Learned estimates of DFT results for known or invented materials

When Na in the Al matrix (T = 550 K) is calculated with ML-r2SCAN, the ΔG_seg (bulk → GB) is -0.81 eV.

We ran ML-r2SCAN on MgAlH5 (C2221, no. 20) and found that its high-frequency relative permittivity is 3.82.

We ran ML-r2SCAN on Si3Ca4In7 (C2/m, no. 12) and found that its plasma energy ħω_p is 3.39 eV.

When the β-(In0.25Ga0.75)2O3/β-Al0.25In0.25Ga1.5O3 heterojunction, coherently strained to (001)-oriented β-Ga2O3 is calculated with an ML model of a dielectric-dependent hybrid+SOC (remark: this method failed a lab check), the barrier height for electrons going from β-In0.5Ga1.5O3 to β-Al0.25In0.25Ga1.5O3 is 0.35 eV.

We ran ML-r2SCAN+rVV10 on amorphous Sb17Se42S35Te6 (remark: a learned potential made the glass) and found that its formation energy per atom (E_form) is 0.01 eV atom⁻¹.

When amorphous Cu37Zr36La27 oxide is calculated with ML-r2SCAN+rVV10 (remark: a learned potential made the glass), the mass per unit volume is 5.84 g/cm3.

When Hf2In2Sn6O5 (Pm) is calculated with ML-r2SCAN+rVV10, the bulk modulus B is 61 GPa.

When Mg2MoO5 (C2/c) is calculated with ML-r2SCAN, the ΔEf is -2.55 eV atom⁻¹.

When amorphous Hf17.2Al10.5Si7.4O64.9 is calculated with ML-r2SCAN+rVV10 (remark: a learned potential made the glass), the E is 129 GPa.

We ran ML-r2SCAN+rVV10 on amorphous germanium-tellurium-selenium (5 at.% Ge, 91 at.% Te and 4 at.% Se) (remark: a learned potential made the glass) and found that its mass per unit volume is 5.64 g/cm3.

We ran ML-HSE06 on RhTe6Br3 (R-3c, no. 167) and found that its high-frequency relative permittivity is 9.5.

We ran ML-r2SCAN on YPt9Mg2 (P4/mmm, no. 123) and found that its plasma energy ħω_p is 4.57 eV.

We ran ML-r2SCAN+rVV10 on Sr2LaScO5 (Pm, no. 6) and found that its isotope-pure κph at room temperature, averaged over directions (BTE, r2SCAN) is 2.53 W/m·K.

When a neutral Sc vacancy in Sc6AuPd5 (Cmmm) (Sc-rich) is calculated with ML-r2SCAN, the energy of formation is 2.01 eV.

We ran ML-r2SCAN and r2SCAN+rVV10 on CsNdSe2 (R-3m, no. 166) and found that its total (electronic + ionic) dielectric constant is 12.3.

When amorphous Si63La37 oxide is calculated with an ML model of a learned potential, the density (d) is 3.90 g/cm3.

When a Cs2PbCl6(110) [Fm-3m]/Pb2ZrTiO6(100) [I4mm] [perovskite (110)] junction is calculated with ML-r2SCAN+rVV10 (remark: this method failed a lab check), the interface separation energy is 0.61 J/m².

We ran ML-r2SCAN+rVV10 on Gd5Ti3Sb3Rh9 (Pnma) and found that its ΔEf is -0.92 eV atom⁻¹.

When amorphous Y29Sb10Te61 is calculated with ML-r2SCAN+rVV10 (remark: a learned potential made the glass), the mass per unit volume is 5.53 g/cm3.

When 1L-PdS2 on a Cu(111) electrode is calculated with ML-r2SCAN+rVV10 with HSE06 band edges (remark: this method failed a lab check), the ΦBn is 0.58 eV.

When Sc_i diffusion in Sc3MgIn (Cmcm, no. 63) (path: the easiest) is calculated with ML-r2SCAN on a learned potential's paths, the Em is 0.31 eV.

We ran ML-r2SCAN with HSE06 band edges on a Li_Sr center in SrSO4 (strontium sulfate) (Pnma, no. 62) (remark: further charges may be stable) and found that its (0/-) acceptor level above the valence band is 1.58 eV.

We ran ML-HSE06 on amorphous As64Mg31Ti5 oxide (remark: a learned potential made the glass) and found that its estimated Eg including tail states is 4.47 eV.

We ran ML-HSE06 on CoWTe2 (P21/c, no. 14) and found that its estimated bandgap energy is 0.00 eV.